Output of a DFT surrogate (not simulated directly):

## amorphous 46.3TiO₂–13Ta₂O₅–20.3HfO₂–20.3ZrO₂ (mol%)
ML-r2SCAN meta-GGA results
remark: a learned potential made the glass
low-frequency dielectric constant: 23.3

## amorphous 38.9Lu₂O₃–61.1HfO₂ (mol%)
ML-r2SCAN meta-GGA results
remark: a learned potential made the glass
low-frequency dielectric constant: 16.8

## amorphous Hf79Si21 oxynitride with 60% N
ML-r2SCAN meta-GGA results
remark: a learned potential made the glass
low-frequency dielectric constant: 21.4

## amorphous Hf66Sc34 oxide
ML-r2SCAN meta-GGA results
remark: a learned potential made the glass
low-frequency dielectric constant: 19.8

## amorphous Ga48Si43La9 oxide
ML-r2SCAN meta-GGA results
remark: a learned potential made the glass
low-frequency dielectric constant: 8.5

## amorphous 98HfO₂–2Ga₂O₃ (mol%)
ML-r2SCAN meta-GGA results
remark: a learned potential made the glass
low-frequency dielectric constant: 18.9

## a-Ge₄₄P₇Se₄₉
ML-r2SCAN meta-GGA results
remark: a learned potential made the glass
low-frequency dielectric constant: 18.4

## amorphous 74GeO₂–26BaO (mol%)
ML-r2SCAN meta-GGA results
remark: a learned potential made the glass
low-frequency dielectric constant: 9.5

## a-As₂₇Sb₅S₆₈
ML-r2SCAN meta-GGA results
remark: a learned potential made the glass
low-frequency dielectric constant: 9.0

## amorphous Sr52Zr48 oxide
ML-r2SCAN meta-GGA results
remark: a learned potential made the glass
low-frequency dielectric constant: 16.6

## amorphous 56.2In₂O₃–28.1ZnO–15.6SnO₂ (mol%)
ML-r2SCAN meta-GGA results
remark: a learned potential made the glass
low-frequency dielectric constant: 15.7

## amorphous 74TiO₂–26MgO (mol%)
ML-r2SCAN meta-GGA results
remark: a learned potential made the glass
low-frequency dielectric constant: 25.4

## amorphous 60.5P₂O₅–14.9Nb₂O₅–24.6HfO₂ (mol%)
ML-r2SCAN meta-GGA results
remark: a learned potential made the glass
low-frequency dielectric constant: 8.3

## amorphous Al70Ni23B7 oxynitride with 33% N
ML-r2SCAN meta-GGA results
remark: a learned potential made the glass
low-frequency dielectric constant: 9.7

## amorphous 85.6SnO₂–11.3SiO₂–3.1In₂O₃ (mol%)
ML-r2SCAN meta-GGA results
remark: a learned potential made the glass
low-frequency dielectric constant: 13.7

## amorphous Ir77La17Ti6 oxide
ML-r2SCAN meta-GGA results
remark: a learned potential made the glass
low-frequency dielectric constant: 16.7